# Approximate values from a learned model (not first-principles results)

1. Te2GeMoO6 (space group No. 81): ML-r2SCAN meta-GGA ΔHf -1.40 eV atom⁻¹
2. DyMn2O5 (space group No. 55): ML-PBEsol+U (remark: without LO-TO splitting) highest optical phonon frequency at Γ 714 1/cm
3. Na2Li5GeSn2 (space group No. 194): ML-r2SCAN meta-GGA bulk elastic modulus 28.0 GPa
4. NiIn6Au (space group No. 147): ML-r2SCAN meta-GGA estimated band-gap energy 0.00 eV
5. ML SnSe in contact with CuZn(110): ML-r2SCAN+rVV10 with HSE06 band edges (remark: this method failed a lab check) n-type Schottky barrier height 0.76 eV
6. Zn2NbGa (space group I4/mmm), (112) surface: ML-RPBE ΔE_N (RPBE) -0.79 eV
7. SrNiIO6 (space group No. 149): ML-r2SCAN meta-GGA static dielectric constant ε0 10.1
8. rhodium diarsenide (space group No. 164): ML-PBEsol + SOC bulk resistivity at room temperature 35.3 uOhm cm